Estimates for ideal, clean interfaces

film of TaN(101̄1) (P6̄2m) on tetragonal BaSrTi₂O₆(100) [perovskite (110)] by estimated r2SCAN+rVV10 (remark: this method failed a lab check: work of separation) -> separation work 2.09 J/m^2
film of cubic V₃Sn(100) on cubic RuGe(100) by estimated r2SCAN+rVV10 (remark: this method failed a lab check: work of separation) -> separation work 4.59 J/m^2
film of tetragonal Sn(100) on cubic GaP(110) by estimated r2SCAN+rVV10 (remark: this method failed a lab check: work of separation) -> separation work 0.81 J/m^2
Pm-3m FeNi3(100) on P63mc CdS(11-20) by estimated r2SCAN+rVV10 (remark: this method failed a lab check: work of separation) -> separation work 2.3 J/m^2
film of tetragonal NbP(103) on tetragonal YSi₂(103) by estimated r2SCAN+rVV10 -> separation work 1.97 J/m^2
film of tetragonal NbO₂(100) on cubic PbSe(110) by estimated r2SCAN+rVV10 -> separation work 0.48 J/m^2
film of tetragonal Pt₃Ge(101) on rhombohedral Sb(0001) by estimated r2SCAN+rVV10 -> separation work 1.47 J/m^2
film of cubic ScPt₃(100) on cubic CdS(110) by estimated r2SCAN+rVV10 (remark: this method failed a lab check: work of separation) -> separation work 1.79 J/m^2
Pt₃Sn(111)/rutile-type SiO₂(100) by estimated r2SCAN+rVV10 (remark: this method failed a lab check: a work of adhesion's change between two substrates) -> ideal work of separation (W_sep) 0.43 J/m^2
Sr(001)/TaSi₂(101̄1) by estimated r2SCAN+rVV10 (remark: this method has passed no lab check, and failed one on pairs that react) -> ideal work of separation (W_sep) 1.89 J/m^2
film of trigonal HfTe₂(0001) on orthorhombic CoB(001) by estimated r2SCAN+rVV10 -> separation work 0.96 J/m^2
film of monoclinic Ni₃Sn₄(001) on α-Pt₂Si(100) by estimated r2SCAN+rVV10 -> separation work 2.61 J/m^2
film of cubic SrTl(100) on fcc Pb(110) by estimated r2SCAN+rVV10 -> separation work 1.36 J/m^2
film of cubic YSe(100) on cubic PbS(100) by estimated r2SCAN+rVV10 (remark: this method failed a lab check: work of separation) -> separation work 1.14 J/m^2
P63/mcm Zr5Ge3(10-10) on Fm-3m Na2O(110) by estimated r2SCAN+rVV10 (remark: this method failed a lab check: work of separation) -> separation work 2.27 J/m^2
film of cubic YZn(111) on cubic RuAl(110) by estimated r2SCAN+rVV10 -> separation work 3.41 J/m^2
film of cubic SrHg(111) on cubic LaRh₂(111) by estimated r2SCAN+rVV10 -> separation work 2.2 J/m^2
film of C49 ZrSi₂(001) on cubic CdSe(110) by estimated r2SCAN+rVV10 (remark: this method failed a lab check: work of separation) -> separation work 0.88 J/m^2
film of orthorhombic YSi(001) on orthorhombic ScGe(111) by estimated r2SCAN+rVV10 -> separation work 1.64 J/m^2
film of TaN(112̄0) (P6̄2m) on monoclinic ZrO₂(110) by estimated r2SCAN+rVV10 (remark: this method failed a lab check: work of separation) -> separation work 1.04 J/m^2
film of fcc Ni(100) on rhombohedral Ca₂AsI(0001) by estimated r2SCAN+rVV10 (remark: this method failed a lab check: work of separation) -> separation work 0.55 J/m^2
film of C15 HfMo₂(111) on CsCl-type NdCd(110) by estimated r2SCAN+rVV10 -> separation work 3.22 J/m^2
film of rock-salt HoS(100) on orthorhombic CuTe(001) by estimated r2SCAN+rVV10 -> separation work 0.88 J/m^2
film of orthorhombic Nb₂B₃(010) on cubic LaTe(100) by estimated r2SCAN+rVV10 -> separation work 2.07 J/m^2
Sr(001)/LaOCl(001) by estimated r2SCAN+rVV10 (remark: this method failed a lab check: a work of adhesion's change between two substrates) -> ideal work of separation (W_sep) 0.36 J/m^2
film of L12 ThRh₃(110) on monoclinic Ga₂O₃(100) by estimated r2SCAN+rVV10 (remark: this method failed a lab check: work of separation) -> separation work 1.56 J/m^2
P63/mmc Ti3SiC2(0001) on Pmn21 AgCu2PS4(010) by estimated r2SCAN+rVV10 (remark: this method failed a lab check: work of separation) -> separation work 3.22 J/m^2
film of tetragonal Ir₃Si(110) on tetragonal InBi(001) by estimated r2SCAN+rVV10 -> separation work 2.6 J/m^2
P63/mmc Os(10-11) on R-3 ZnPtF6(01-12) by estimated r2SCAN+rVV10 (remark: this method failed a lab check: work of separation) -> separation work 1.24 J/m^2
film of orthorhombic BiF₃(100) on trigonal Ce₂N₂Se(011̄1) by estimated r2SCAN+rVV10 -> separation work 1.03 J/m^2
I4/mmm Ba2ZrO4(001) on P-421m BaS3(001) by estimated r2SCAN+rVV10 -> separation work 0.37 J/m^2
film of MAX-phase Zr₂InN(101̄0) on orthorhombic Ag₃AsS₄(010) by estimated r2SCAN+rVV10 (remark: this method failed a lab check: work of separation) -> separation work 1.88 J/m^2